* Y2Ge in Imma, orthorhombic: ML-DFT-PBEsol room-temperature resistivity 103 μΩ·cm
* junction between Sn and Ge0.53125Si0.46875 (substrate: Si0.75Ge0.25(001)): ML-HSE06 + spin-orbit coupling (remark: this method failed a lab check) conduction band offset Ec(Si0.46875Ge0.53125) − Ec(Sn) -0.03 eV
* ZnCrTeO6 in P-31c, neutral Te vacancy, Te-rich: ML-DFT-r2SCAN formation enthalpy 6.27 eV
* Pt2PdAl in P21/m: ML-DFT-r2SCAN bulk modulus K 209 GPa
* Sc6WO12 in R-3, rhombohedral: ML-DFT-r2SCAN static dielectric constant κ 29.4
* Mg4HgCd4S9 in P3m1, trigonal: ML-DFT-r2SCAN hole mass 1.27 mₑ
* a-Ta0.47Zr0.3La0.23O2.12: ML-r2SCAN+rVV10 (remark: a learned potential made the glass) E 101 GPa
* Sc6NbZr5 in C2/m: ML-DFT-r2SCAN plasma energy 2.47 eV